| Formula | Space group | Case | Functional | Remark | Result |
|---|---|---|---|---|---|
| melt-quenched amorphous hafnium-arsenic-selenium (26 at.% Hf, 31 at.% As and 43 at.% Se) | - | - | ML-r²SCAN+rVV10 | a learned potential made the glass | mass density 7.07 g/cm^3 |
| Al8 N12 Ti3 | #157 | (10-12) slab | ML-r2SCAN | - | surface energy σ 2.14 J/m2 |
| amorphous Cr69Zr26Al5 oxide | - | - | ML-r²SCAN+rVV10 | a learned potential made the glass | E 57 GPa |
| Cd9Te7Se2 | F222 | - | ML-r²SCAN+rVV10 | - | predicted band-gap energy 0.95 eV |
| Hf1 Na2 S2 Se1 | #150 | - | ML-r2SCAN | - | electron effective mass 0.97 m_0 |
| Mg2Mn2Sn3GeO12 | P21/c | - | ML-r²SCAN+U | - | electron effective mass 0.32 m_0 |
| tantalum disulfide/monolayer gallium selenide junction | - | - | ML-r²SCAN+rVV10 with HSE06 band edges | this method failed a lab check | ΦBn 2.45 eV |
| N6 Sc4 Zr1 | #63 | (130) slab | an ML model of the study of adsorption in HSE06 (starting from r²SCAN's structures) | - | energy of adsorption of CO from the Heyd–Scuseria–Ernzerhof (HSE06) functional -1.79 eV |